Compound, Space group, Theory, Remark, Result
C8H5ClN4, P-1, ML-r2SCAN+rVV10, -, CBM effective mass 5.9 m_e
K2MnNp2S6, C2/m, ML-DFT (r2SCAN), -, hole effective mass mh* 9.6 m_e
Ag2Fe4LiNaS8, P-1, ML-DFT (r2SCAN), -, E_f -0.66 eV per atom
a-(TeO2)0.588(SnO2)0.193(PbO)0.15(Ga2O3)0.07, -, ML-r2SCAN+rVV10, a learned potential made the glass, mass density 6.01 g/cm3